| crystal | theory | remark | work of separation [J/m²] |
|---|---|---|---|
| hexagonal BaAg5(11-21) on high-temperature hexagonal BaAl2O4(0001) | ML-r2SCAN+rVV10 | this method failed a lab check | 1.3 |
| Cmcm YSi(010) on Fm-3m KF(100) | ML-r2SCAN+rVV10 | this method failed a lab check | 0.5 |
| hexagonal WN(0001) on hexagonal MnSb(10-10) | ML-r2SCAN+rVV10 | this method failed a lab check | 3.1 |
| tetragonal InGaAs2(112) [zincblende (110)] on orthorhombic RuSb2(010) | ML-r2SCAN+rVV10 | this method failed a lab check | 1.1 |
| rutile-type RuO2(110) on tetragonal CuBSe2(101) | ML-r2SCAN+rVV10 | this method failed a lab check | 1.1 |
| face-centered cubic Al(111) on cubic In2O3(110) | ML-r2SCAN+rVV10 | this method failed a lab check | 1.9 |
| Im-3m K(110) on P-4m2 AlInP2(112) [zincblende (110)], fit 2 | ML-r2SCAN+rVV10 | this method failed a lab check | 0.8 |
| tetragonal Hf3Si2(100) on tetragonal BaO2(001) | ML-r2SCAN+rVV10 | this method failed a lab check | 5.9 |